Within ML-r2SCAN, Mg2CoNiGe4 (space group Amm2, orthorhombic) is found to have an elastic constant (C33) of 163 GPa.

FrFe(SO4)2 (space group P-3, trigonal) was studied in ML-r2SCAN+U+rVV10, where its elastic constant (C33) equals 35 GPa.

Within ML-r2SCAN+rVV10, BaPrZnSe3 (space group Cmcm, orthorhombic) is found to have an elastic constant (C33) of 81 GPa.

Within ML-r2SCAN, CrSn5Mn2 (space group I4/mmm, tetragonal) is found to have an elastic constant (C33) of 95 GPa.